# Predictions of a model fitted to DFT (not simulated directly)

[ML-r2SCAN+rVV10] Cs3CaTlAsPS7 (space group R3m): shear modulus = 10.0 GPa
[ML-r2SCAN+U] CuO(AsO4) (space group Cc), (010) surface: surface energy = 0.45 J/m2
[ML-r2SCAN+rVV10] Tl4La3TiS8 (space group R-3m): formation energy = -1.56 eV/atom
[ML-r2SCAN meta-GGA] Lu3Hf8Nb4N10O5 (space group I4/m): bulk modulus = 236 GPa
[ML-r2SCAN meta-GGA] fcc Sn, Si as a dilute alloying solute: heat of solution from its element = 1.03 eV
[ML-HSE06 + spin-orbit coupling] Si0.8125Ge0.1875/Si0.90625Ge0.09375 on ZnSe0.5625Te0.4375(001) (remark: this method failed a lab check): electron barrier from the first layer into the second = -0.04 eV
[ML-r2SCAN meta-GGA] a-(CaO)0.529(SiO2)0.322(P2O5)0.149 (remark: a learned potential made the glass): static dielectric constant = 8.1
[ML-r2SCAN+rVV10] a-Sn8Te92 (remark: a learned potential made the glass): Young's modulus = 20.7 GPa
[ML-r2SCAN with HSE06's shift] a-In8Se92 (remark: a learned potential made the glass; this method failed a lab check): estimated Tauc gap = 1.32 eV
[ML-r2SCAN+rVV10] a-(Al2O3)0.558(La2O3)0.212(ZrO2)0.23 (remark: a learned potential made the glass): density = 4.42 g/cm³
[ML-RPBE] Pd5Se4 (space group I4/m), (001) surface: adsorption energy of H by RPBE = 0.11 eV
[ML-r2SCAN+rVV10] Cs3Pr2ScO6 (space group Fddd): mean electron effective mass = 0.62 m_e
[ML-r2SCAN+rVV10] PtI4 (space group C2/m), (101) surface plane: ionization energy = 5.98 eV
[ML-r2SCAN meta-GGA] Na6La3Ag3Au4 (space group P-4m2), neutral missing Na atom, Na-rich: formation energy = 0.49 eV
[ML-r2SCAN+rVV10 on a learned potential's paths] Pd3As2O8 (space group P-3m1), Pd vacancy diffusion, ion charge: 2, path: the easiest: migration barrier = 1.47 eV
[ML-r2SCAN meta-GGA] spinel CdIn2S4, (100) surface plane: ionization energy = 6.14 eV
[ML-r2SCAN+rVV10 with HSE06 band edges] single-layer bismuth oxybromide supported on zirconium carbide (100) (remark: this method failed a lab check): electron barrier = -0.47 eV
[ML-r2SCAN+U] CsUCl6 (space group R-3m): hole mass = 13.4 m_e
[ML-r2SCAN meta-GGA] CsRu2As2 (space group C2/m), (001) surface plane: work function = 1.40 eV
[ML-r2SCAN+U] CaNi(SO4)F2 (space group P21/c), (010) surface, from the bulk band edges: ionization energy = 7.64 eV
[ML-r2SCAN+U] Cr7W8RuF48 (space group P-1): estimated band gap = 0.79 eV
[ML-HSE06 hybrid DFT] BaAgScSe3 (space group P21/m), Ag-on-Ba antisite defect (remark: further charges may be stable): transition level above valence band (0/-1) = 0.00 eV
[ML-r2SCAN meta-GGA] Mg9ZnIn5Sb3Pd12 (space group Pmm2): formation energy = -0.63 eV/atom
[ML-r2SCAN+rVV10] single-layer platinum ditelluride supported on tungsten (110): unrelaxed work of separation = 1.98 J/m²
[ML-r2SCAN+rVV10 with HSE06 band edges] hafnium oxide (010) (Pbca)/germanium (111) (Fd-3m) interface: valence offset (film less substrate) = -4.54 eV
[ML-r2SCAN+rVV10 with HSE06 band edges] single-layer arsenene supported on copper (111) (remark: this method failed a lab check): electron barrier = 0.65 eV
[ML-r2SCAN with hybrid band edges] amorphous Nb0.9Nd0.1O2.4/gallium nitride insulator-semiconductor interface (remark: a learned potential made the glass; this method failed a lab check; 4f levels left out): electron barrier = 0.89 eV
[ML-r2SCAN and r2SCAN+rVV10] ordered Mg0.5Cd0.5TeSe (space group P4/mnc): electronic permittivity = 8.5
[ML-r2SCAN meta-GGA] amorphous alumina with a crystalline AlW overlayer, with 7 O/nm² at the interface (remark: a learned potential made the glass; this method failed a lab check): effective work function = 4.05 eV
[ML-r2SCAN, quasi-harmonic to first order] Ta6V7Ge5P14 (space group Cc): mean linear thermal expansion at 300 K by r2SCAN = 7.7 10⁻⁶/K
[ML-r2SCAN meta-GGA] SnRuGe (space group P4/nmm): phonon-limited resistivity at 300 K = 32.1 μΩ cm
[ML-r2SCAN+rVV10] Th2CAs (space group P63/mmc): plasma frequency = 3.17 eV